# Learned estimates of DFT results for materials that may not exist (not first-principles results)

formula; symmetry; functional; result
intermetallic Ba₂NiAlSn₅; Amm2; ML-DFT (r2SCAN); cohesion energy 3.67 eV per atom
intermetallic Ni₁₆Pt₈Au₃; P6₂22; ML-DFT (r2SCAN); B/G ratio 2.87